Surrogate-model predictions

Compound  Theory  Remark  Result
Li (110) on top of NaTaO3 (001)  estimated r²SCAN+rVV10  this method failed a lab check: a work of adhesion's change between two substrates  reversible work per unit area to separate the interface into two free surfaces 1.39 J/m^2
Fm-3m RbCl(100) on P-421m BaS3(100)  estimated r²SCAN+rVV10  -  work per unit area to separate the interface into two free surfaces 0.27 J/m^2
Pm-3m Sr3BiN(110) on Fm-3m BaF2(110)  estimated r²SCAN+rVV10  -  work per unit area to separate the interface into two free surfaces 0.72 J/m^2
Pnma BaCu2Se2(001) on Fm-3m MnS(100)  estimated r²SCAN+rVV10  -  work per unit area to separate the interface into two free surfaces 0.83 J/m^2
Sb (0001) [R-3m]/CoGe (100) [C2/m] junction  estimated r²SCAN+rVV10  -  work per unit area to separate the interface into two free surfaces 1.12 J/m^2
TiGe2 (111) [Fddd]/Rb2HgO2 (001) [I4/mmm] junction  estimated r²SCAN+rVV10  this method failed a lab check: work of separation  work per unit area to separate the interface into two free surfaces 0.39 J/m^2
AlInN2 (100) [Pmc2_1] [wurtzite (11-20)]/Sr2TiO4 (001) [I4/mmm] junction  estimated r²SCAN+rVV10  -  work per unit area to separate the interface into two free surfaces 2.39 J/m^2
Pm-3m PrMg(100) on Fm-3m Al(100)  estimated r²SCAN+rVV10  -  work per unit area to separate the interface into two free surfaces 2.33 J/m^2
Co (10-10) [P6_3/mmc]/YN (100) [Fm-3m] junction  estimated r²SCAN+rVV10  this method failed a lab check: work of separation  work per unit area to separate the interface into two free surfaces 1.47 J/m^2
Ta4AlC3 (0001) [P6_3/mmc]/Ti5Al2C3 (0001) [R-3m] junction  estimated r²SCAN+rVV10  -  work per unit area to separate the interface into two free surfaces 5.23 J/m^2
MgS (100) [Fm-3m]/Cr2O3 (01-12) [R-3c] junction  estimated r²SCAN+rVV10  -  work per unit area to separate the interface into two free surfaces 1.77 J/m^2
I4/mmm TiAl3(001) on I41/amd YSi2(001)  estimated r²SCAN+rVV10  -  work per unit area to separate the interface into two free surfaces 3.83 J/m^2
MgAu (110) [Pm-3m]/Ba2ZnAs2 (010) [Ibam] junction  estimated r²SCAN+rVV10  this method failed a lab check: work of separation  work per unit area to separate the interface into two free surfaces 0.85 J/m^2
Tc (10-10) [P6_3/mmc]/La (110) [Fm-3m] junction  estimated r²SCAN+rVV10  -  work per unit area to separate the interface into two free surfaces 3.33 J/m^2
Cu2SnTe3 (010) [Imm2]/CuAl2 (110) [I4/mcm] junction  estimated r²SCAN+rVV10  -  work per unit area to separate the interface into two free surfaces 0.95 J/m^2
Fe3O4 (100) [Fd-3m]/PdSe2 (001) [Pbca] junction  estimated r²SCAN+rVV10  this method failed a lab check: work of separation  work per unit area to separate the interface into two free surfaces 0.97 J/m^2